WTe4 glass by ML-r2SCAN with HSE06's shift (remark: a learned potential made the glass; this method failed a lab check) => estimated Tauc gap 0.93 eV
Te-Cu glass (35 at.% Cu, balance Te) by ML-r2SCAN with HSE06's shift (remark: a learned potential made the glass; this method failed a lab check) => estimated Tauc gap 0.85 eV
Se-B-Si glass (31 at.% B and 9 at.% Si, balance Se) by ML-r2SCAN with HSE06's shift (remark: a learned potential made the glass; this method failed a lab check) => estimated Tauc gap 2.45 eV
S-Fe-P-Si glass (42 at.% Fe, 5 at.% P and 4 at.% Si, balance S) by ML-r2SCAN with HSE06's shift (remark: a learned potential made the glass; this method failed a lab check) => estimated Tauc gap 2.22 eV
silicon lanthanum zinc oxide glass (Si0.49La0.42Zn0.09O1.7) by ML-r2SCAN with HSE06's shift (remark: a learned potential made the glass; this method failed a lab check) => estimated Tauc gap 6.15 eV
Te-Ge-Zn glass (26 at.% Ge and 9 at.% Zn, balance Te) by ML-r2SCAN with HSE06's shift (remark: a learned potential made the glass; this method failed a lab check) => estimated Tauc gap 0.57 eV
Al-Ti-Si-O glass (cation ratio Al:Ti:Si = 78:14:8) by ML-r2SCAN with HSE06's shift (remark: a learned potential made the glass; this method failed a lab check) => estimated Tauc gap 4.36 eV
Se-Ge-S glass (34 at.% Ge and 8 at.% S, balance Se) by ML-r2SCAN with HSE06's shift (remark: a learned potential made the glass; this method failed a lab check) => estimated Tauc gap 1.53 eV
amorphous Zr46Hf45Nb9 oxide by ML-r2SCAN with HSE06's shift (remark: a learned potential made the glass; this method failed a lab check) => estimated Tauc gap 4.59 eV
amorphous Nb59Hf33Ti8 oxide by ML-r2SCAN with HSE06's shift (remark: a learned potential made the glass; this method failed a lab check) => estimated Tauc gap 4.23 eV
Se-Si-Te-Ge glass (29 at.% Si, 23 at.% Te and 18 at.% Ge, balance Se) by ML-r2SCAN with HSE06's shift (remark: a learned potential made the glass; this method failed a lab check) => estimated Tauc gap 1.22 eV
hafnium magnesium titanium oxide glass (Hf0.49Mg0.44Ti0.07O1.56) by ML-r2SCAN with HSE06's shift (remark: a learned potential made the glass; this method failed a lab check) => estimated Tauc gap 4.57 eV
Sb-Ge-Te glass (31 at.% Ge and 30 at.% Te, balance Sb) by ML-r2SCAN with HSE06's shift (remark: a learned potential made the glass; this method failed a lab check) => estimated Tauc gap 0.27 eV
yttrium silicon oxide glass (Y0.73Si0.27O1.635) by ML-r2SCAN with HSE06's shift (remark: a learned potential made the glass; this method failed a lab check) => estimated Tauc gap 5.76 eV
amorphous Zr60Ta29Al11 oxide by ML-r2SCAN with HSE06's shift (remark: a learned potential made the glass; this method failed a lab check) => estimated Tauc gap 4.91 eV
Te-Sn-Sb-Ge glass (23 at.% Sn, 9 at.% Sb and 5 at.% Ge, balance Te) by ML-r2SCAN with HSE06's shift (remark: a learned potential made the glass; this method failed a lab check) => estimated Tauc gap 0.38 eV